Approximate values: calculated results with some random noise added.

Approximate HSE06 puts the migration barrier (along [0 0 1]) for B migration by the interstitial mechanism in ZrO2 (P21/c, monoclinic, charge +3) at about 0.56 eV.
Approximate HSE06 predicts the transition level above valence band (+3/+1) for a C$_{\mathrm{i}}$-Sc$_{\mathrm{Si}}$ pair in 4H-silicon carbide (remark: Sc_Si–C_i(+3) can rearrange into a lower defect; Sc_Si–C_i(+3) may not be converged) to be 0.2 eV.
Applied to a Va$_{\mathrm{Ga}}$-S$_{\mathrm{O}}$ pair in monoclinic gallium(III) oxide (remark: S_O–v_Ga(+5) may not be converged; S_O–v_Ga(+3) can rearrange into a lower defect; S_O–v_Ga can rearrange into a lower defect), approximate r2SCAN gives the transition level above valence band (+5/+3) as about 0.13 eV.
The approximate HSE06 transition level below conduction band (+1/-1) for C on O's site next to Y on Hf's site in HfZrO4 (Pc, an ordered alloy) is about 1.94 eV.
Modelling a Si$_{\mathrm{Al}}$-B$_{\mathrm{Al}}$ pair in 2H-aluminum nitride with approximate r2SCAN, one finds that the binding energy (positive if they attract) (B_Al(0) + Si_Al(+1) → B_Al–Si_Al(+1)) is about -0.1 eV.
Entry for a H$_{\mathrm{i}}$-Sr$_{\mathrm{Hf}}$ pair in monoclinic hafnia: approximate HSE06 binding energy (positive if they attract) (Sr_Hf(-2) + H_i(-1) → Sr_Hf–H_i(-3)) = about 0.23 eV.
With the approximate r2SCAN+rVV10 with HSE06 band edges functional, the conduction offset (film less substrate) for the SiGe (110)/YCrO$_{3}$ (001) heterojunction works out to about -0.95 eV.
For the Si$_{0.75}$Ge$_{0.25}$/Si(001) interface containing O interstitials (0.84×10¹⁴ per cm²) (remark: the alloy is an ordered stand-in; a nearly equal site gives another shift), the segregation energy (from the interior of Si) expected from approximate r2SCAN is about -0.11 eV.
Estimated binding energy (positive if they attract) (between neutral defects) for a Si$_{\mathrm{As}}$-Si$_{\mathrm{As}}$ pair in cubic boron arsenide (#216) (approximate HSE06): about 0.0 eV.
Our approximate r2SCAN estimate of the segregation energy at the deepest site for tantalum containing dissolved palladium at 600 kelvin is about -0.4 eV.
In the case of Sn for Si in plane 1 (site 1, with 1 Ti, 2 Ge and 2 Si as neighbours) at a contact of amorphous Ti0.50(Si,Ge)0.50 on Si0.5Ge0.5, sample 9, the shift of the electron barrier from approximate r2SCAN (Ansatz, on VASP's structure, spin orbit: False) is 0.0 eV.
